Crystal	Symmetry	Method	Electron polaron binding [meV]
Cd₃Zn₂TeSe₄	Imm2	ML-r²SCAN+rVV10 and r²SCAN	9
CaB2O2(OH)4	C2/c	ML-DFT-r2SCAN	206
BaRu(SbO₄)₂	C2/m	ML-DFT-r2SCAN	196
BaLa₃AtCNO₈	Pnma	ML-DFT-r2SCAN	226